Surrogate-model predictions

Pmmn Cu3Al(021) on P21/c NdPO4(010) / ML-r2SCAN+rVV10 (remark: this method failed a lab check: work of separation) / ideal work of separation (W_sep) 0.74 J m⁻²
rhombohedral Bi₂Te₂S(0001)/hexagonal scandium oxysulfide (0001) / ML-r2SCAN+rVV10 / ideal work of separation (W_sep) 0.23 J m⁻²
cubic strontium titanate (110)/cubic rubidium selenide (111) / ML-r2SCAN+rVV10 / ideal work of separation (W_sep) 0.29 J m⁻²
hexagonal tungsten carbide (10-10)/orthorhombic dicalcium silicate (100) / ML-r2SCAN+rVV10 (remark: this method failed a lab check: work of separation) / ideal work of separation (W_sep) 0.65 J m⁻²
Pm-3m MgPd(110) on Fm-3m Ar(110) / ML-r2SCAN+rVV10 (remark: this method failed a lab check: work of separation) / ideal work of separation (W_sep) 0.17 J m⁻²
tetragonal potassium tetrachloropalladate(II) (001)/monoclinic Zn₃Mo₂O₉(10-2) / ML-r2SCAN+rVV10 / ideal work of separation (W_sep) 0.44 J m⁻²
hexagonal Pt₂Si₃(10-10)/bcc molybdenum(100) / ML-r2SCAN+rVV10 / ideal work of separation (W_sep) 4.52 J m⁻²
P42/mnm Ti2N(110) on I4/mmm TiAl3(101) / ML-r2SCAN+rVV10 / ideal work of separation (W_sep) 3.77 J m⁻²
tetragonal molybdenum disilicide (001)/tetragonal copper dialuminide (110) / ML-r2SCAN+rVV10 / ideal work of separation (W_sep) 2.28 J m⁻²
fcc aluminum(110)/rhombohedral RbHoO₂(10-14) / ML-r2SCAN+rVV10 (remark: this method failed a lab check: work of separation) / ideal work of separation (W_sep) 0.85 J m⁻²
Pm-3m TiRe(111) on Fd-3m ZnAl2O4(111) / ML-r2SCAN+rVV10 (remark: this method failed a lab check: work of separation) / ideal work of separation (W_sep) 3.52 J m⁻²
yttrium disilicate (110) with a lithium(110) overlayer / ML-r2SCAN+rVV10 (remark: this method failed a lab check: a work of adhesion's change between two substrates) / separation work 1.21 J m⁻²
tetragonal niobium phosphide (103)/orthorhombic lead chloride (100) / ML-r2SCAN+rVV10 (remark: this method failed a lab check: work of separation) / ideal work of separation (W_sep) 0.55 J m⁻²
orthorhombic SRO(100)/half-Heusler lithium zinc phosphide (110) / ML-r2SCAN+rVV10 (remark: this method failed a lab check: work of separation) / ideal work of separation (W_sep) 1.69 J m⁻²
I4/mmm TiAl3(112) on R-3 La4Ti3O12(0001) / ML-r2SCAN+rVV10 (remark: this method failed a lab check: work of separation) / ideal work of separation (W_sep) 1.2 J m⁻²
Fd-3m Lu2Sn2O7(110) on Fm-3m GeTe(110) / ML-r2SCAN+rVV10 / ideal work of separation (W_sep) 0.66 J m⁻²
P4/nmm InBi(001) on P6/mmm ZrB2(11-20) / ML-r2SCAN+rVV10 / ideal work of separation (W_sep) 1.49 J m⁻²
rhombohedral Bi₂Te₂Se(0001)/trigonal CaMg₂As₂(0001) / ML-r2SCAN+rVV10 / ideal work of separation (W_sep) 0.51 J m⁻²
δ-NbN(100)/cubic silver hexafluoroantimonate (100) / ML-r2SCAN+rVV10 (remark: this method failed a lab check: work of separation) / ideal work of separation (W_sep) 2.29 J m⁻²
tetragonal CuAu(110)/cubic calcium oxide (100) / ML-r2SCAN+rVV10 (remark: this method failed a lab check: work of separation) / ideal work of separation (W_sep) 0.85 J m⁻²
hexagonal Zr₃Al₃C₅(0001)/rhombohedral RbLuO₂(10-14) / ML-r2SCAN+rVV10 (remark: this method failed a lab check: work of separation) / ideal work of separation (W_sep) 0.87 J m⁻²
tetragonal niobium arsenide (103)/rhombohedral LaCuO₃(11-20) / ML-r2SCAN+rVV10 / ideal work of separation (W_sep) 2.22 J m⁻²
sodium tantalate (001) with a Pt₃Sn(111) overlayer / ML-r2SCAN+rVV10 (remark: this method failed a lab check: a work of adhesion's change between two substrates) / separation work 0.84 J m⁻²
fcc platinum(110)/rhombohedral KPrS₂(0001) / ML-r2SCAN+rVV10 (remark: this method failed a lab check: work of separation) / ideal work of separation (W_sep) 0.69 J m⁻²